Formula, Space group, Case, Functional, Remark, Result
Si0.55Y0.45Ox glass, -, -, an ML model of a learned potential, -, volumetric mass density 3.66 g/cm^3
AsO3Si, No. 162, (0001) facet, ML-r2SCAN+rVV10, -, surface energy σ 0.08 J/m^2
Pd5Rh4Si4, No. 87, (121) facet, an ML model of the study of adsorption in HSE06 (starting from r2SCAN's structures), -, E_ads of CH3 (HSE06) 0.54 eV
F4Ga, No. 15, "(100) facet, from the bulk band edges", ML-r2SCAN+U+rVV10, -, E_vac − E_VBM 10.91 eV
Hf2O6Si, No. 136, -, ML-hybrid DFT (HSE06), -, shear modulus 127 GPa
interface of β-Ga2O3 with β-Al0.75In0.5Ga0.75O3 on a (010) β-Al1.5In0.25Ga0.25O3 substrate, -, -, an ML model of a dielectric-dependent hybrid + spin-orbit coupling, this method failed a lab check, ΔE_v (β-Ga2O3 relative to β-Al0.75In0.5Ga0.75O3) -0.10 eV
La3O6Y, No. 148, interstitial Al, "an ML model of the study of a defect (r2SCAN, against HSE06's band edges)", further charges may be stable, ΔH_f of the defect at E_F = E_VBM + E_g/2 in its most favorable growth limit -0.70 eV
KNbO3/Sr0.5Pb0.5HfO3 on BaTiO3(001), -, -, an ML model of a dielectric-dependent hybrid + spin-orbit coupling, this method failed a lab check, ΔE_v (KNbO3 relative to Sr0.5Pb0.5HfO3) -0.79 eV